Machine-learning estimates, not calculations

ML-estimated HSE run on hafnon (hafnium(IV) silicate), F interstitial next to a S atom occupying an O lattice site finished: binding energy for (S_O-F_i)[+1] from S_O[+2] + F_i[-1] (positive if bound) = 2.77 eV
estimated HSE run on HfO2 (Pca21), As on Hf's site next to Na on Hf's site (remark: shallow levels aren't counted) finished: trap level Et − Ev (-4/-6) = 5.32 eV
ML-predicted HSE run on α-quartz silicon(IV) oxide, Te atom occupying an O lattice site next to an Al atom occupying a Si lattice site (remark: shallow levels aren't counted) finished: trap depth Ec − Et (+1/0) = 5.26 eV
surrogate HSE run on 4H-carborundum, Lu atom occupying a Si lattice site next to a F atom occupying a Si lattice site (remark: shallow levels aren't counted) finished: trap level Et − Ev (0/-1) = 2.11 eV
ML-HSE run on monoclinic zirconium(IV) oxide (P21/c), interstitial S (S_i) diffusion, neutral finished: migration barrier = 1.89 eV
estimated HSE run on wurtzite GaN (P63mc), Mg on Ga's site next to Te on N's site (remark: shallow levels aren't counted) finished: trap level Et − Ev (+2/+1) = 0.29 eV
ML-HSE run on α-Al2O3 (R-3c), P on Al's site next to Si on Al's site finished: binding energy for (P_Al-Si_Al)[-1] from P_Al[-2] + Si_Al[+1] (positive if bound) = 1.28 eV
surrogate HSE run on wurtzite aluminium nitride (P63mc), migration of the Cl_N–v_N pair, +3 charge state finished: migration barrier = 4.51 eV